Properties predicted by machine learning (not calculations).

Formula	Symmetry	System	Functional	Remark	Result
Sr$_{2}$Al$_{11}$Si$_{8}$Ag$_{3}$Au$_{2}$	P4$_{2}$/m, tetragonal	-	ML-DFT-r2SCAN	-	estimated band gap 0.00 eV
K4SnW3O12	P-1	-	ML-DFT-HSE06	-	estimated band gap 4.40 eV
crystalline NbMo in contact with amorphous SiO$_{2}$	-	-	ML-DFT-r2SCAN	a learned potential made the glass	unrelaxed work of separation 1.92 J/m²
Ge3Sn11S7	P21	-	ML-DFT-r2SCAN	-	shear modulus 17.1 GPa
GeO2	I41/amd	Cu on Ge's site, in the growth that favours it most	ML-r²SCAN with HSE06 band edges	further charges may be stable	formation energy with Fermi level in mid gap 2.54 eV
barium metaantimonate	Pbam, orthorhombic	(100) surface	ML-RPBE	-	adsorption energy of H by RPBE -0.66 eV
ScCuSn$_{2}$	Cmcm, orthorhombic	(131) surface	ML-DFT-r2SCAN	-	work function 4.19 eV
Pt$_{5}$Ge	C2/m, monoclinic	(021) surface	ML-DFT-r2SCAN	-	work function 5.36 eV
Ir (111)–ML phosphorene interface	-	-	ML-r²SCAN+rVV10 with HSE06 band edges	this method failed a lab check	electron barrier 0.39 eV
LiZnCl3	R3c	-	ML-DFT-HSE06	-	estimated band gap 5.67 eV
ZrZn deposited on AlGaSb$_{2}$ (001)	-	-	ML-DFT-r2SCAN	-	interface energy 0.29 J/m²
Ag$_{2}$GaBSe$_{4}$	P$\bar{6}$, hexagonal	-	ML-DFT-r2SCAN	-	static dielectric constant 10.5